a (21-1)-oriented Na9TaNb2Zn2Cu4O18 surface (space group P-1) was studied in ML-r2SCAN, where its ionization potential equals 4.21 eV.
the VN(100)–single-layer WSi2N4 interface was studied in ML-r²SCAN+rVV10, where its unrelaxed work of separation equals 0.43 J/m².
Ni(111) on LaGaO3(120) (orthorhombic perovskite structure) was studied in ML-r²SCAN+rVV10 (remark: this method failed a lab check), where its work of separation equals 1.51 J/m².
Within ML-r²SCAN+rVV10 with HSE06 band edges, fcc Ni(111) on top of cubic KCl(100), fit 2 (remark: this method failed a lab check) is found to have an electron barrier of 2.37 eV.
Within ML-r²SCAN+rVV10, the Au(111)–single-layer WSi2N4 interface is found to have a unrelaxed work of separation of 0.49 J/m².
The (121) surface of Y3Cl4Si4 (space group Immm) was studied in ML-r2SCAN, where its work function equals 3.73 eV.
Within ML-r2SCAN, carbon in iridium at 550 K is found to have a free energy of segregation to grain boundaries of -1.22 eV.
a Cd0.75Mg0.25S0.3125Se0.625Te0.0625/In0.375Al0.625As0.75Sb0.25 heterostructure on a (001) In0.5625Ga0.4375As substrate was studied in ML-HSE06 + SOC (remark: this method failed a lab check), where its hole barrier from the first layer into the second equals -1.03 eV.
Ba3In2Ni9Sb4 (space group P-1) was studied in ML-r2SCAN, where its estimated band gap equals 0.00 eV.
Within ML-r2SCAN, a neutral vacant Au site in BaAuGe (space group P213) (Au-rich chemical potentials) is found to have a formation energy of 1.51 eV.
Within ML-r2SCAN, Ba2Pt3O8 (space group Cc) (remark: without LO-TO splitting) is found to have a highest zone-center phonon frequency of 639 cm⁻¹.
Within ML-r2SCAN, Er3Ga5 (space group Pnma) (remark: 4f levels left out) is found to have an estimated band gap of 0.00 eV.